Surrogate-model predictions

estimated r2SCAN+rVV10 predicts that Pm-3m TmAu(110) on Pm-3m BaSnO3(100) (remark: this method failed a lab check: work of separation) has a separation work of 2.92 J m-2.
estimated r2SCAN+rVV10 gives Fm-3m DyH2(111) on Fm-3m SrCl2(111) (remark: this method failed a lab check: work of separation) a separation work of 0.31 J m-2.
estimated r2SCAN+rVV10 predicts that Tl(0001) on TiO2(110) (brookite structure) (remark: this method failed a lab check: a work of adhesion's change between two substrates) has an ideal work of separation (W_sep) of 0.64 J m-2.
estimated r2SCAN+rVV10 predicts that Fm-3m Au(100) on P-4m2 InGaP2(001) [zincblende (100)] (remark: this method failed a lab check: work of separation) has a separation work of 1.45 J m-2.